Estimated by a model fitted to DFT

tetragonal ThOSe(001) covered by fcc Ag(110) was studied in surrogate r2SCAN+rVV10 (remark: this method failed a lab check: work of separation), where its separation work equals 0.86 J/m^2.
Within surrogate r2SCAN+rVV10, hexagonal BN(0001) covered by body-centered tetragonal In(001) (remark: this method failed a lab check: work of separation) is found to have a separation work of 0.34 J/m^2.
Within surrogate r2SCAN+rVV10, rock-salt PaAs(100) covered by cubic LaZn(110) is found to have a separation work of 1.67 J/m^2.
cubic Rb2Te(111) covered by body-centered tetragonal In(110) was studied in surrogate r2SCAN+rVV10 (remark: this method failed a lab check: work of separation), where its separation work equals 0.34 J/m^2.